Surrogate-model predictions for possibly hypothetical materials (not calculations):

We ran ML-r2SCAN+rVV10 on AgZn$_{2}$InS$_{4}$ [#121] and found that its shear modulus is 23 GPa.